| formula | method | remark | predicted Tauc-plot optical bandgap [eV] |
|---|---|---|---|
| In₂O₃/SrO-doped SiO₂ glass (11.1 mol% In₂O₃ and 8.9 mol% SrO) | ML-r²SCAN with HSE06's shift | a learned potential made the glass; this method failed a lab check | 4.78 |
| Si₀.₇₂Al₀.₂₄Ba₀.₀₄OxNy glass (N/(N+O) = 0.34) | ML-r²SCAN with HSE06's shift | a learned potential made the glass; this method failed a lab check | 5.44 |
| SiO₂-Al₂O₃-B₂O₃ glass (20 mol% Al₂O₃ and 9 mol% B₂O₃, balance SiO₂) | ML-r²SCAN with HSE06's shift | a learned potential made the glass; this method failed a lab check | 6.81 |
| BaO-doped Al₂O₃ glass (9.5 mol% BaO) | ML-r²SCAN with HSE06's shift | a learned potential made the glass; this method failed a lab check | 5.62 |
| HfO₂-Al₂O₃-Nb₂O₅ glass (13.3 mol% Al₂O₃ and 13.3 mol% Nb₂O₅, balance HfO₂) | ML-r²SCAN with HSE06's shift | a learned potential made the glass; this method failed a lab check | 4.39 |
| amorphous O37Si33Al30 oxide | ML-r²SCAN with HSE06's shift | a learned potential made the glass; this method failed a lab check | 6.24 |
| TeO₂-Ta₂O₅-HfO₂-TiO₂ glass (21.3 mol% HfO₂, 20.1 mol% TiO₂ and 18.3 mol% Ta₂O₅, balance TeO₂) | ML-r²SCAN with HSE06's shift | a learned potential made the glass; this method failed a lab check | 4.00 |
| Se₅₀Sb₂₇Te₁₂Ge₁₁ glass | ML-r²SCAN with HSE06's shift | a learned potential made the glass; this method failed a lab check | 1.30 |
| As₄₃Ge₃₉Si₁₈ glass | ML-r²SCAN with HSE06's shift | a learned potential made the glass; this method failed a lab check | 0.77 |
| HfO₂-La₂O₃-Ta₂O₅ glass (25.7 mol% La₂O₃ and 21.3 mol% Ta₂O₅, balance HfO₂) | ML-r²SCAN with HSE06's shift | a learned potential made the glass; this method failed a lab check | 5.12 |
| Te₄₇Ge₃₇As₁₆ glass | ML-r²SCAN with HSE06's shift | a learned potential made the glass; this method failed a lab check | 0.47 |
| Ba₀.₅₁Ca₀.₄₉O glass | ML-r²SCAN with HSE06's shift | a learned potential made the glass; this method failed a lab check | 3.70 |
| S₄₀Ge₃₃Sb₂₇ glass | ML-r²SCAN with HSE06's shift | a learned potential made the glass; this method failed a lab check | 0.67 |
| amorphous Sb9In4Ge4Se83 | ML-r²SCAN with HSE06's shift | a learned potential made the glass; this method failed a lab check | 1.34 |
| amorphous Si89Ti11 oxide | ML-r²SCAN with HSE06's shift | a learned potential made the glass; this method failed a lab check | 5.19 |
| Si₀.₉₂Zr₀.₀₈OxNy glass (N/(N+O) = 0.95) | ML-r²SCAN with HSE06's shift | a learned potential made the glass; this method failed a lab check | 3.60 |
| amorphous Y64Pb23Hf13 oxide | ML-r²SCAN with HSE06's shift | a learned potential made the glass; this method failed a lab check | 3.44 |
| Ti₀.₆₅Si₀.₂₉Ge₀.₀₆O₂ glass | ML-r²SCAN with HSE06's shift | a learned potential made the glass; this method failed a lab check | 4.30 |
| La₇₄P₁₄S₇Ge₅ glass | ML-r²SCAN with HSE06's shift | a learned potential made the glass; this method failed a lab check | 2.34 |
| Se₅₇Bi₂₄As₁₉ glass | ML-r²SCAN with HSE06's shift | a learned potential made the glass; this method failed a lab check | 1.39 |
| SrO-SiO₂-Al₂O₃ glass (43.6 mol% SiO₂ and 6.4 mol% Al₂O₃, balance SrO) | ML-r²SCAN with HSE06's shift | a learned potential made the glass; this method failed a lab check | 5.81 |
| SrO-doped ZrO₂ glass (17 mol% SrO) | ML-r²SCAN with HSE06's shift | a learned potential made the glass; this method failed a lab check | 5.20 |
| In₄₆Ga₃₂Se₂₂ glass | ML-r²SCAN with HSE06's shift | a learned potential made the glass; this method failed a lab check | 0.45 |
| amorphous As33Ge14Se53 | ML-r²SCAN with HSE06's shift | a learned potential made the glass; this method failed a lab check | 1.51 |
| WO₃-Ta₂O₅-PbO glass (27.4 mol% PbO and 19 mol% Ta₂O₅, balance WO₃) | ML-r²SCAN with HSE06's shift | a learned potential made the glass; this method failed a lab check | 4.08 |
| TiO₂-Al₂O₃-ZrO₂ glass (27.9 mol% ZrO₂ and 21.2 mol% Al₂O₃, balance TiO₂) | ML-r²SCAN with HSE06's shift | a learned potential made the glass; this method failed a lab check | 4.26 |
| La₀.₅₇Y₀.₄₃O₁.₅ glass | ML-r²SCAN with HSE06's shift | a learned potential made the glass; this method failed a lab check | 5.02 |
| amorphous Hf55Nb27Si18 oxide | ML-r²SCAN with HSE06's shift | a learned potential made the glass; this method failed a lab check | 4.46 |
| SiO₂-Ta₂O₅-La₂O₃ glass (27.9 mol% Ta₂O₅ and 8.2 mol% La₂O₃, balance SiO₂) | ML-r²SCAN with HSE06's shift | a learned potential made the glass; this method failed a lab check | 5.16 |
| amorphous Co43Nb35Ta22 oxide | ML-r²SCAN with HSE06's shift | a learned potential made the glass; this method failed a lab check | 4.19 |
| La₂O₃-ZrO₂-SiO₂-TiO₂ glass (38.9 mol% La₂O₃, 11.1 mol% SiO₂ and 4.2 mol% TiO₂, balance ZrO₂) | ML-r²SCAN with HSE06's shift | a learned potential made the glass; this method failed a lab check | 5.07 |
| ZrO₂-Ta₂O₅-GeO₂-SrO glass (17.8 mol% GeO₂, 16.7 mol% SrO and 11.1 mol% Ta₂O₅, balance ZrO₂) | ML-r²SCAN with HSE06's shift | a learned potential made the glass; this method failed a lab check | 5.09 |